Estimated by a model fitted to DFT

With estimated r²SCAN+rVV10, we obtain for P63/mmc Ta2AlC(0001) on Pnma MoO3(100) (remark: this method failed a lab check: work of separation) a work of separation of 3.36 J/m².
Calculations on cubic Cu(111) on tetragonal CoGa₃(100) with estimated r²SCAN+rVV10 yield a work of separation of 2.55 J/m².
With estimated r²SCAN+rVV10, we obtain for cubic PaAs(100) on cubic TmTl(100) a work of separation of 2.15 J/m².
Calculations on cubic TmIn₃(111) on hexagonal TaB₂(101̄2) with estimated r²SCAN+rVV10 yield a work of separation of 2.76 J/m².